Surrogate-model predictions

ZrIr<sub>3</sub> (100) [Pm-3m] covered by Sr<sub>2</sub>Ru<sub>3</sub>O<sub>10</sub> (100) [C2/m] / estimated r2SCAN+rVV10 / work of separation 2.75 J m-2
Pt (111) [Fm-3m] covered by YAg (111) [Pm-3m] / estimated r2SCAN+rVV10 / work of separation 3.95 J m-2
Sb (0001) deposited on ReO<sub>3</sub> (110) / estimated r2SCAN+rVV10 (remark: this method has passed no lab check, and failed one on pairs that react) / work of separation 0.33 J m-2
Fm-3m Cs2PtCl6(110) on P21/c As2S3(010) / estimated r2SCAN+rVV10 / work of separation 0.16 J m-2
La (001) deposited on AlF<sub>3</sub> (01−12) / estimated r2SCAN+rVV10 (remark: this method failed a lab check: a work of adhesion's change between two substrates) / work of separation 1.01 J m-2
InSe (0001) [R3m] covered by Fe<sub>3</sub>Al<sub>2</sub>Si<sub>4</sub> (021) [Cmcm] / estimated r2SCAN+rVV10 (remark: this method failed a lab check: work of separation) / work of separation 0.67 J m-2
Nb (110) deposited on Li-ended LiAlO<sub>2</sub> (101) / estimated r2SCAN+rVV10 (remark: this method failed a lab check: a work of adhesion's change between two substrates) / work of separation 0.98 J m-2
BaTiO<sub>3</sub> (11-20) [R3m] covered by MgGeP<sub>2</sub> (001) [I-42d] / estimated r2SCAN+rVV10 / work of separation 1.17 J m-2